Read every value below as a machine-learned estimate of what the stated method would give, not as a calculation or measurement. Some random noise has been added.

For the centre in wurtzite BeO resulting from the capture of a single Cu interstitial by a vacancy on the Be sublattice, we find the ML-estimated HSE06 binding energy (separated minus paired, all defects neutral) to be about 11.6 eV.
For an extra Fe atom between lattice sites in the interfacial region of NbC/Si(001) (remark: an idealized interface), we find the ML-estimated r2SCAN segregation energy (dopant energy at the best interface site minus that inside the semiconductor) to be about -3.3 eV.
The defect-defect binding energy that ML-estimated HSE06 assigns to the S vacancy and a single Y atom replacing W side by side in monolayer WS2 (remark: all defects neutral) is 1.28 eV.
Method: ML-estimated r2SCAN; property: work of separation after relaxation; structure: an interface holding 13.8 atoms/nm² of N between Ga(010) and wurtzite-type BeO(11-20) (remark: not checked against measurements); value: about 0.20 J/m2.
Within ML-estimated r2SCAN, the segregation energy (minimum dopant energy over interface sites minus its energy within the semiconductor) for an interstitial Pd atom where Ti meets Ge(110) (remark: an idealized interface) comes to about -1.9 eV.
With the ML-estimated HSE06 functional, the binding energy (drop in energy from two distant neutral defects to one neutral pair) for interstitial N immediately neighbouring S at an interstitial site in SiGe (F-43m) works out to 1.4 eV.
We report the ML-estimated HSE06 total binding energy (fully separated minus clustered, neutral charge states throughout) for a vacancy whose nearest neighbours include one Al and three C in silicon as 2.7 eV.
Based on ML-estimated r2SCAN, the interface segregation energy (referenced to the dopant inside the semiconductor, negative if the best interface site attracts it) for an interface between CuGa2 and Si(111) containing substitutional Zn (remark: an idealized interface) is estimated at -0.5 eV.
Evaluating the interfacial dopant segregation energy for a single Ga atom replacing Ge at the interface of Ge(001) with an overlayer of Yb3Ge5 (remark: an idealized interface) with ML-estimated r2SCAN gives -0.30 eV.
The entry for Se on a host lattice site and a substitutional W atom side by side in germanium records the ML-estimated HSE06 defect binding energy (pair and separate parts all uncharged, positive means bound) as about 1.7 eV.
In ML-estimated r2SCAN+rVV10, the work of separation (relaxed separated slabs minus the joined interface, per unit area, with the impurity on its preferred side) associated with Al(001) on Ti-ended aluminium diboride-type TiB2(0001) with 4.2 Cr atoms per square nanometre between them (remark: this method has passed no lab check, and failed one on pairs that react) is 4.4 J/m².
The bulk-to-interface transfer energy (dopant energy at the best interface site minus that in the semiconductor) that ML-estimated r2SCAN assigns to one Nb atom in an interstitial position at the boundary between Ge(111) and a film of Hf2Ga3 (remark: an idealized interface) is -3.2 eV.
Here the total binding energy (energy released on assembling the neutral cluster from isolated neutral defects) for a complex of one vacancy and two Zn and two As on adjoining lattice sites in germanium is given by ML-estimated HSE06 as 4.92 eV.
The segregation energy (minimum dopant energy over interface sites minus its energy within the semiconductor) that ML-estimated r2SCAN assigns to a single S interstitial at the plane of contact between La3Sn7 (relaxed from COD 1563210) and SiGe(001) (remark: an idealized interface) is about -4.14 eV.
Method: ML-estimated HSE06; property: neutral-pair binding energy (positive when the pair is more stable than its separate neutral parts); structure: one Sb atom in place of a host Ge atom as a nearest neighbour of a single vanadium interstitial in SiGe, ordered as zinc blende (the real alloy is random); value: 0.8 eV.
Within the ML-estimated r2SCAN approximation, the segregation energy per atom (most stable interface position minus a position inside the semiconductor) for the Pt interstitial at an interface site in the Ti2In5/Si(111) stack (remark: an idealized interface) takes the value -2.28 eV.
